Surrogate-model predictions

Compound	Symmetry	Case	Theory	Remark	Ε(+4/+2) above the valence band maximum [eV]
monoclinic HfO2	P21/c	Br on O's site next to La on Hf's site	ML-HSE06	shallow levels aren't counted	0.35